Neural-network predictions for real and hypothetical materials (not calculations).

With ML-r2SCAN and r2SCAN+rVV10, we obtain for Al2Te2Po (Imm2) an electronic contribution to the dielectric constant of 7.59.
Calculations on rhombohedral Ba₂LuO₆Sc (R-3m) with ML-r2SCAN+U and HSE06 yield an electronic contribution to the dielectric constant of 4.09.
Calculations on cubic BaF₆O₄Ti₃ (Fm-3m) with ML-DFT-HSE06 yield an electronic contribution to the dielectric constant of 3.68.
Calculations on orthorhombic PSY (Pnma) with ML-DFT-HSE06 yield an electronic contribution to the dielectric constant of 9.4.